Source of all values: a machine-learned model estimating the named method's output, not calculations or measurements. Some random noise has been added.

Going by ML-r2SCAN, the segregation energy (final minus initial energy as the dopant leaves the semiconductor interior for the best interface site) for the Se_Si substitutional defect in the interfacial region of amorphous Sc0.9Al0.1O1.5/Si(001) (remark: an idealized interface; a learned potential made the glass) should be -1.31 eV.
Question: For CuPd(110) on rutile-type MgF2(101) with 10.8 Mn atoms per square nanometre where the two meet (remark: not checked against measurements), what is the work of separation in ML-r2SCAN? Answer: about 0.9 J/m2.
With the ML-HSE06 functional, the pair binding energy for a single Zn atom replacing Ge and the La_Ge substitutional defect in adjacent positions in the germanium lattice (remark: all defects neutral) works out to 1.3 eV.
ML-HSE06 cumulative binding energy for a cluster of one Be and three Te substituted next to a vacancy in Ge (remark: all defects neutral): 8.0 eV.
ML-HSE06 | Ca on the Si sublattice as a nearest neighbour of the W_i defect in SiGe | binding energy (drop in energy from two distant neutral defects to one neutral pair) | 1.9 eV
Density functional theory with ML-r2SCAN+rVV10 puts the relaxed interfacial work of separation for the Os(0001)/PdCoO2(01-12) (delafossite structure) junction incorporating a sheet density of 1.3e15 B atoms per cm² (remark: this method has passed no lab check, and failed one on pairs that react) at 3.4 J/m².
For an interface between AuCu3 and Si(001) containing H at an interstitial site (remark: an idealized interface), the best-site segregation energy (interface minus semiconductor interior) expected from ML-r2SCAN is about -0.8 eV.
Turning to Ni(111) on ZrN(110) (rock salt structure) with 1.0e15 atoms/cm² of S between them (remark: this method has passed no lab check, and failed one on pairs that react), the ML-r2SCAN+rVV10 relaxed work of adhesion amounts to 2.3 J/m².
The ML-r2SCAN+rVV10 data give the work of adhesion (energy per area to part the interface into relaxed surfaces, leaving the impurity where the energy is lower) for the W(110)/AlF3(01-12) (rhombohedral trifluoride structure) boundary decorated with Si at a dose of 2.8e14 cm^-2 (remark: this method failed a lab check: a work of adhesion's change between two substrates) as 0.50 J/m².
System: an extra O atom between lattice sites trapped by the As2V cluster in Si; functional: ML-HSE06; capture energy (drop in energy on adding one neutral interstitial to the neutral cluster): 2.3 eV.
For Au(111) on K-ended KMgF3(001) (cubic perovskite structure) with 1/2 ML of B trapped beneath the film (remark: this method failed a lab check: a work of adhesion's change between two substrates), the relaxed adhesion energy (work per area to split the interface, minimized over which surface keeps the impurity) expected from ML-r2SCAN+rVV10 is about 0.6 J/m².
The ML-HSE06 neutral-pair binding energy (positive when the pair is more stable than its separate neutral parts) for Sc on a host lattice site as a nearest neighbour of the Fe interstitial in silicon is 2.1 eV.
Property: work of adhesion (energy per area to part the interface into relaxed surfaces, leaving the impurity where the energy is lower); system: the RuAl(110)/VC(001) (rock salt structure) junction incorporating F at a dose of 3.9e14 cm^-2 (remark: not checked against measurements); ML-r2SCAN value: about 0.9 J/m2.
According to ML-HSE06, the pair binding energy (neutral charge states, negative if unbound) for the first-neighbour pair formed by P on the O sublattice and interstitial Sc in La2O3 (P-3m1) equals 3.68 eV.
The ML-r2SCAN+rVV10 work of separation (relaxed separated slabs minus the joined interface, per unit area, with the impurity on its preferred side) for Mg(0001) on rock salt-type MgO(001) with Cl at an areal density of 8.3 nm^-2 where the two meet (remark: this method failed a lab check: a work of adhesion's change between two substrates) is 0.31 J/m².
For the Pd interstitial located at the Si(001)/HfN boundary (remark: an idealized interface), the segregation energy (best interface site versus semiconductor bulk, negative values favour pile-up) at the ML-r2SCAN level of theory is about -0.8 eV.
In this work, the complex binding energy (sum of the two neutral formation energies minus that of the neutral pair) for an extra Cl atom between lattice sites next to P occupying one O site in La2O3 (P-3m1) at the ML-HSE06 level is -0.04 eV.
